a-Zr0.07Si0.83N0.1 (2.330 g/cm3) / ML-r²SCAN (remark: a learned potential made the glass) / dielectric constant κ (static): 18
Fd-3m LaNi2(100) on P42/mnm ZnF2(100) / ML-r2SCAN+rVV10 (remark: this method failed a lab check) / work of separation: 2.2 J/m2
a-Hf0.33Nb0.31Zr0.19Y0.17O2.07 / ML-r2SCAN+rVV10 (remark: a learned potential made the glass) / gravimetric density: 6.5 g/cm3
monolayer Bi2Te3 on Co(0001) / ML-r2SCAN+rVV10 / unrelaxed work of adhesion: 1.4 J/m2
MoNb2(0 0 1) surface (space group I4/mmm) / ML-r2SCAN+rVV10 / WF: 3.7 eV
Y2Cu6Ga (space group P-3m1), neutral Cu vacancy, Cu-rich / ML-r²SCAN / formation energy: 0.6 eV
CaAg on β-Ga2O3(100) / ML-r²SCAN / specific interfacial energy: -3.4 J/m2
La2MgO2Se2 (space group P-4m2) / ML-r²SCAN / optical dielectric constant calculated with r2SCAN: 5.2
amorphous Lu52Al35Ge13 oxide / ML-r2SCAN+rVV10 (remark: a learned potential made the glass) / gravimetric density: 6.8 g/cm3
Br2Cl2CrCs2 (space group Ima2) / ML-r2SCAN+rVV10 / heat of formation: -1.8 eV atom⁻¹
a-Sn0.53Al0.44Ga0.03O1.77 / ML-r2SCAN+rVV10 (remark: a learned potential made the glass) / ΔE_form: -2.3 eV atom⁻¹
Ni(111) on AlF3(10−10) (rhombohedral trifluoride structure) / ML-r2SCAN+rVV10 with HSE06 band edges / barrier height ΦBn: 2.6 eV